Approximate values from a learned model for known or invented materials (not calculations)

We ran ML-DFT-r2SCAN on the (100) surface plane of InSi$_{4}$P (No. 5) and found that its ionization potential is 4.8 eV.
When the (110) surface plane of PtZn$_{2}$O$_{4}$ (No. 95) is calculated with ML-r²SCAN+rVV10, the ionization potential is 5.7 eV.
We ran ML-r²SCAN+U on the (001) surface of NiSiO3 (Pnma) and found that its ionization potential is 7.0 eV.
We ran ML-r²SCAN+rVV10 on the (11$\bar{2}$0) surface plane of BeMnCaP$_{2}$ (No. 156) and found that its ionization potential is 4.3 eV.
We ran ML-r²SCAN+rVV10 on the (111) surface plane of TaAgCs$_{2}$Te$_{4}$ (No. 70) and found that its ionization potential is 4.1 eV.
We ran ML-DFT-r2SCAN on the (001) surface plane of RhAl$_{7}$O$_{12}$ (No. 2) and found that its ionization potential is 5.7 eV.
We ran ML-DFT-r2SCAN on Au1 Bi1 Sr4 Te3(001) surface (Pmmn) and found that its ionization potential is 3.9 eV.
When the (001) surface plane of Bi$_{3}$LaO$_{4}$Cl$_{4}$ (No. 38) is calculated with ML-DFT-r2SCAN, the ionization potential is 7.6 eV.